Rough figures, taken from calculations and perturbed at random

Calculations on W interstitial migration in InGaAs2 (P-4m2, #115) (ordered zinc-blende, +2 charge state, unpaired electrons: 2) with approximate r²SCAN (remark: The search reached its limit of time before it had tried every likely hop, so a lower path is likelier than usual; If the spin changes on the way, to 4 unpaired electrons, the barrier in HSE06 could be as low as 0.90 eV) yield an energy barrier for migration within the (0 0 1) plane of 1.02 eV.

With approximate HSE, we obtain for a N substitutional on O paired with a H interstitial in HfO2 (Pca21, #29) a transition level ε(+4/+2) measured from the VBM of 1.19 eV.

With approximate HSE, we obtain for an O substitutional on P paired with a Ga monovacancy in GaP a transition level ε(-1/-2) measured from the VBM of 1.13 eV.

Calculations on O-vacancy-assisted migration of O-site S in SnO2 (P42/mnm, #136) (rutile, +2 charge state) with approximate r²SCAN yield an energy barrier for migration along [0 0 1] of 2.33 eV.

Calculations on S on Si's site next to S on Si's site in diamond cubic Si (Fd-3m) with approximate HSE yield a transition level ε(+1/0) measured from the VBM of 0.65 eV.

With approximate HSE, we obtain for a Li substitutional on Ga paired with a Zr substitutional on Ga in monoclinic Ga2O3 an E_bind ((Li_Ga-Zr_Ga)⁺¹ formed from Li_Ga⁰ + Zr_Ga⁺¹, > 0 is attractive) of -0.05 eV.

Calculations on a Mg substitutional on Si paired with an O interstitial in 4H-SiC with approximate HSE yield an E_bind (neutral defects, > 0 is attractive) of 1.66 eV.

Calculations on a Zn monovacancy paired with a H interstitial in ZnO with approximate HSE yield a transition level ε(0/-1) measured down from the CBM of 2.34 eV.

Calculations on a Zr monovacancy in HfZrO4 (Pc, #7) (ordered mixed crystal) with approximate HSE (remark: v_Zr(0) can rearrange into a lower defect; the host may rearrange around v_Zr(0); the host may rearrange around v_Zr(-1); v_Zr can rearrange into a lower defect) yield a transition level ε(0/-1) measured from the VBM of 1.51 eV.

With approximate HSE, we obtain for a C substitutional on O paired with a Mo substitutional on In in bixbyite In2O3 (remark: a level of C_O–Mo_In may be missing) an E_bind ((C_O-Mo_In)⁺¹ formed from C_O⁺² + Mo_In⁺¹ + 2 e⁻, > 0 is attractive) of 2.55 eV.

Calculations on N on O's site next to a vacancy of Al in θ-Al2O3 (C2/m) with approximate HSE (remark: N_O–v_Al(+2) can rearrange into a lower defect; N_O–v_Al can rearrange into a lower defect; the host may rearrange around v_Al(+1)) yield an E_bind ((N_O-V_Al)⁺² formed from N_O⁺¹ + V_Al⁺¹, > 0 is attractive) of 5.32 eV.

Calculations on a calcium–fluorine divacancy in cubic CaF2 with approximate HSE yield an E_bind (Fermi level in the middle of the gap, > 0 is attractive) of 1.51 eV.

With approximate HSE, we obtain for B on Ge's site next to a vacancy of Si in zinc-blende SiGe (F-43m) (an ordered alloy) an E_bind ((B_Ge-V_Si)⁰ formed from B_Ge⁻¹ + V_Si⁺¹, > 0 is attractive) of 0.04 eV.

Calculations on Al interstitial migration in HfSiO4 (I41/amd, #141) (zircon-type, +3 charge state) with approximate r²SCAN yield an energy barrier for migration along [0 0 1] of 0.73 eV.

Calculations on a Ti substitutional on Zr paired with an O monovacancy in monoclinic ZrO2 with approximate HSE yield an E_bind ((Ti_Zr-V_O)⁺³ formed from Ti_Zr⁺¹ + V_O⁺², > 0 is attractive) of 0.26 eV.

Calculations on a N substitutional on O in MgO with approximate HSE yield a transition level ε(+3/+1) measured from the VBM of 0.4 eV.

With approximate HSE, we obtain for a N substitutional on O paired with a H interstitial in rutile GeO2 (P42/mnm, #136) a transition level ε(+1/0) measured from the VBM of 0.51 eV.

Calculations on B on Si's site next to B on Si's site in alpha-quartz SiO2 (P3221) with approximate HSE (remark: the host may rearrange around B_Si–B_Si(0)) yield a transition level ε(0/-1) measured from the VBM of 3.54 eV.

Calculations on P on S's site next to Ti on Mo's site in 2H-MoS2 (P63/mmc) with approximate HSE yield a transition level ε(-1/-2) measured from the VBM of 0.34 eV.

Calculations on a Si substitutional on In paired with an In monovacancy in InP with approximate HSE (remark: Si_In–v_In(+1) can rearrange into a lower defect; the host may rearrange around Si_In–v_In(+1); Si_In–v_In can rearrange into a lower defect; v_In(0) can rearrange into a lower defect; the host may rearrange around v_In(0); v_In can rearrange into a lower defect) yield an E_bind ((Si_In-V_In)⁺¹ formed from Si_In⁺¹ + V_In⁰, > 0 is attractive) of 0.14 eV.

With approximate HSE, we obtain for a C substitutional on Si paired with a P substitutional on Si in beta-Si3N4 (P63/m, #176) an E_bind ((C_Si-P_Si)⁻¹ formed from C_Si⁰ + P_Si⁻¹, > 0 is attractive) of 1.28 eV.

With approximate HSE, we obtain for a N self-interstitial paired with a N self-interstitial in GaN a transition level ε(+2/+1) measured from the VBM of 1.62 eV.

With approximate HSE, we obtain for a Mg substitutional on Ti paired with a Mg substitutional on Ti in tetragonal SrTiO3 (I4/mcm, #140) (remark: sensitive to the host's soft mode; the perfect host can distort, which the reference lacks; the host may rearrange around Mg_Ti–Mg_Ti(-2)) a transition level ε(-2/-4) measured from the VBM of 1.1 eV.

Calculations on a Te substitutional on As paired with an Al monovacancy in AlAs with approximate HSE yield a transition level ε(-1/-2) measured from the VBM of 1.06 eV.

Calculations on Pt interstitial migration in TiO2 (I41/amd, #141) (anatase, +2 charge state) with approximate r²SCAN yield an Em (3D) of 1.44 eV.

Calculations on Br interstitial migration in LaAlO3 (R-3c, #167) (rhombohedral, -1 charge state) with approximate HSE yield an Em (3D) of 1.28 eV.

With approximate HSE, we obtain for a Mo substitutional on W paired with a S monovacancy in tungstenite (WS2) (P63/mmc, #194) an E_bind ((Mo_W-V_S)⁻¹ formed from Mo_W⁰ + V_S⁻¹, > 0 is attractive) of 0.19 eV.

With approximate HSE, we obtain for a Se substitutional on As paired with an As monovacancy in GaAs (remark: the host may rearrange around Se_As–v_As(0); Se_As–v_As can rearrange into a lower defect) a transition level ε(+2/0) measured from the VBM of 0.45 eV.

Calculations on Y-vacancy-assisted migration of Y-site Ga in YOF (R-3m, #166) (rhombohedral, -3 charge state) with approximate r²SCAN yield an energy barrier for migration within the (0 0 1) plane of 3.21 eV.

With approximate HSE, we obtain for an Al substitutional on La paired with an O self-interstitial in A-type La2O3 a transition level ε(+1/0) measured from the VBM of 0.77 eV.

Calculations on a Mg substitutional on Al paired with a Si substitutional on Al in AlN with approximate HSE yield an E_bind (neutral defects, > 0 is attractive) of 5.49 eV.

Calculations on Ni-vacancy-assisted migration of Ni-site Ag in Ni with approximate r²SCAN yield an Em (3D) of 1.29 eV.